Surrogate-model predictions

Formula & Method & Remark & Work of separation [J/m²] \\
\hline
cubic TiC(100)/fcc Au(111) & ML-estimated r2SCAN+rVV10 & - & 1.65 \\
cubic CaS(100)/cubic FeSi(100) & ML-estimated r2SCAN+rVV10 & - & 1.02 \\
cubic Fe₄N(111)/cubic YH₂(111) & ML-estimated r2SCAN+rVV10 & - & 2.05 \\
hexagonal WC(112̄0)/trigonal SrMg₂Bi₂(0001) & ML-estimated r2SCAN+rVV10 & this method failed a lab check: work of separation & 1.98 \\
SnSe(100) [Pnma]/hexagonal SrP(101̄0) & ML-estimated r2SCAN+rVV10 & - & 0.88 \\
Pm-3m CsCl(110) on Fm-3m NaBr(110) & ML-estimated r2SCAN+rVV10 & - & 0.58 \\
orthorhombic CaTiO₃(010)/kesterite Cu₂ZnSnS₄(001) & ML-estimated r2SCAN+rVV10 & - & 1.18 \\
orthorhombic PtGe₂(101)/cubic AlP(110) & ML-estimated r2SCAN+rVV10 & this method failed a lab check: work of separation & 1.39 \\
bcc Li(110)/orthorhombic Ta₅B₆(010) & ML-estimated r2SCAN+rVV10 & - & 2.7 \\
rock-salt MgO(100)/cubic SrTe(100) & ML-estimated r2SCAN+rVV10 & - & 0.39 \\
hexagonal Ta₂AlC(0001)/cubic Laves phase ZrW₂(111) & ML-estimated r2SCAN+rVV10 & - & 6.7 \\
tetragonal InGaP₂(112) [zincblende (110)]/tetragonal Cu₂S(101) & ML-estimated r2SCAN+rVV10 & - & 0.96 \\
Im-3m W(100) on I4/mcm W5Si3(100) & ML-estimated r2SCAN+rVV10 & - & 3.85 \\
cubic ZrMo₂(110)/cubic InAs(110) & ML-estimated r2SCAN+rVV10 & this method failed a lab check: work of separation & 2.67 \\
tetragonal TiAl(101)/orthorhombic Bi₂O₂S(110) & ML-estimated r2SCAN+rVV10 & this method failed a lab check: work of separation & 2.25 \\
tetragonal Pd₄Se(100)/tetragonal AlInP₂(100) [zincblende (110)] & ML-estimated r2SCAN+rVV10 & this method failed a lab check: work of separation & 2.81 \\